Lu2BaS4 (space group Fd-3m, no. 227)
functional: ML-hybrid DFT (HSE06)
electronic permittivity: 4.65

C12H8CuN10 (space group P21/c, no. 14)
functional: ML-hybrid DFT (HSE06)
electronic permittivity: 2.89

zirconium oxynitrate (space group Pc, no. 7)
functional: ML-DFT (r2SCAN)
electronic permittivity: 2.73

half-Heusler TbPtSb
functional: ML-hybrid DFT (HSE06)
electronic permittivity: 15.8

LiPtBiO4 (space group P4122)
functional: ML-DFT (r2SCAN)
electronic permittivity by r2SCAN: 5.79

Be3Se2S (space group Cmc21, no. 36)
functional: ML-hybrid DFT (HSE06)
electronic permittivity: 5.32

MgCoGe2O6 (space group P21/c, no. 14)
functional: ML-r²SCAN+U and HSE06
electronic permittivity: 3.36

La3PO3 (space group C2/m)
functional: ML-hybrid DFT (HSE06)
electronic permittivity: 6.23

Ba2Ga(CO3)F5 (space group P21/c, no. 14)
functional: ML-DFT (r2SCAN)
electronic permittivity: 2.52

BiTiTaO6 (space group P21212, no. 18)
functional: ML-DFT (r2SCAN)
electronic permittivity by r2SCAN: 5.74

Ba2SrCa6Cr3N12 (space group P-1)
functional: ML-hybrid DFT (HSE06)
electronic permittivity: 5.38

CaInO2(O2) (space group Cm)
functional: ML-hybrid DFT (HSE06)
electronic permittivity: 3.45

LaAmSnGeO7 (space group P-1, no. 2)
functional: ML-DFT (r2SCAN)
electronic permittivity by r2SCAN: 4.43

Al2ZnSeS3 (space group P-1, no. 2)
functional: ML-hybrid DFT (HSE06)
electronic permittivity: 4.75

GePaO4 (space group Cm, no. 8)
functional: ML-hybrid DFT (HSE06)
electronic permittivity: 4.26

Ba3WN4 (space group Pmn21, no. 31)
functional: ML-DFT (r2SCAN)
electronic permittivity: 5.18

KGdSeS (space group R3m)
functional: ML-hybrid DFT (HSE06)
electronic permittivity: 4.77

SrSnF6 (space group R-3, no. 148)
functional: ML-DFT (r2SCAN)
electronic permittivity: 1.97

Na2Th6Nb9AgO36 (space group P2, no. 3)
functional: ML-DFT (r2SCAN)
electronic permittivity: 4.86

LiCrP2S6 (space group C2/c, no. 15)
functional: ML-r²SCAN and r²SCAN+rVV10
electronic permittivity: 5.94

La3V3Ag4Te3Mo3O29 (space group I-4c2, no. 120)
functional: ML-DFT (r2SCAN)
electronic permittivity by r2SCAN: 4.29

CuMn3F8 (space group C2/m, no. 12)
functional: ML-hybrid DFT (HSE06)
electronic permittivity: 2.43

RbGd2CuS4 (space group Cmcm, no. 63)
functional: ML-hybrid DFT (HSE06)
electronic permittivity: 5.45

CaCr2(PO4)2 (space group P-1, no. 2)
functional: ML-r²SCAN+U and HSE06
electronic permittivity: 2.92